Crystal, Symmetry, System, Method, Remark, Result
Cd7ZnSe8, F-43m, "N on Se's site, in the growth that favours it most", ML-r2SCAN+rVV10 with HSE06 band edges, further charges may be stable, formation energy with the Fermi level at midgap 2.9 eV
Te4O9(0001) [R-3]/SiO2(01-11) [P3221] stack, -, -, ML-r2SCAN+rVV10 with HSE06 band edges, -, VBO (film relative to the substrate) 1.3 eV
ZrVSi, No. 189, "V–Zr exchange defect, charge: 0", ML-r2SCAN meta-GGA, -, formation energy of a close antisite pair 1.7 eV
CaYFeO4, No. 129, 300 K, ML-r2SCAN+U, -, lattice thermal conductivity without isotope scattering 3 W/mK